Rough figures, taken from calculations and perturbed at random

Q: What does approximate HSE06 give for a single Sr atom replacing Hf in the first coordination shell of the Ti-on-Hf substitution in HfO2 [Pca21]?
A: The Fermi-level-dependent binding energy at the conduction band's bottom is -0.74 eV.